{"compound": "ordered CaSe0.25S0.75", "space_group": "C2/m", "system": "(31-1) facet, from the bulk band edges", "method": "ML-hybrid DFT (HSE06)", "ionization potential [eV]": 5.30}
{"compound": "Ti4B5", "space_group": "P-1", "system": "(100) surface", "method": "ML-DFT (r2SCAN)", "γ_surf [J m⁻²]": 3.15}
{"compound": "Ba2Lu2Se5", "space_group": "Cmc21", "system": "Ba migration by the vacancy mechanism, charge: 1, path: the easiest", "method": "ML-r²SCAN on a learned potential's paths", "diffusion barrier [eV]": 1.11}
{"compound": "Na2Mg3SnP4", "space_group": "Cm", "method": "ML-hybrid DFT (HSE06)", "predicted energy band gap [eV]": 1.02}
{"compound": "Ac3LaHg4Bi8", "space_group": "Imma", "method": "ML-r²SCAN+rVV10", "plasma frequency ω_p [eV]": 3.64}
{"compound": "HfGa2 on Si(001), with segregated Sb", "method": "ML-r²SCAN with HSE06 band edges", "remark": "this method failed a lab check", "electron injection barrier [eV]": 0.20}
{"compound": "La2Au3Ga6", "space_group": "P-62m", "system": "(11-21) facet", "method": "ML-DFT (r2SCAN)", "γ_surf [J m⁻²]": 0.97}
{"compound": "BL CdCl2", "method": "ML-r²SCAN+rVV10", "remark": "this method failed a lab check", "work of separation [J m⁻²]": 0.181}
{"compound": "MgSb2(PO4)2(OH)2", "space_group": "P1", "system": "(010) surface", "method": "ML-DFT (r2SCAN)", "γ_surf [J m⁻²]": 0.39}
{"compound": "YCaO3", "space_group": "Pnma", "system": "(100) facet", "method": "ML-DFT (r2SCAN)", "ionization potential [eV]": 5.23}
{"compound": "BL SrHfBr6", "method": "ML-r²SCAN+rVV10", "remark": "this method failed a lab check", "work of separation [J m⁻²]": 0.222}
{"compound": "MoTa", "space_group": "Cmcm", "system": "(010) surface", "method": "ML-DFT (r2SCAN)", "workfunction [eV]": 4.74}
{"compound": "PbHfO3/KTaO3 on La0.5Y0.5ScO3(001)", "method": "an ML model of a dielectric-dependent hybrid + spin-orbit coupling", "remark": "this method failed a lab check", "barrier height for holes going from PbHfO3 to KTaO3 [eV]": 0.89}
{"compound": "B23C18N23", "space_group": "P-6m2", "method": "ML-DFT (r2SCAN)", "formation energy per atom [eV atom⁻¹]": -0.88}
{"compound": "SrCaZnSbAs", "space_group": "Cmc21", "method": "ML-r²SCAN+rVV10", "remark": "without LO-TO splitting", "highest Γ-point phonon frequency [1/cm]": 243}
{"compound": "CuInZrTe4", "space_group": "Cmcm", "method": "ML-r²SCAN+rVV10", "modulus of rigidity (G) [GPa]": 19.3}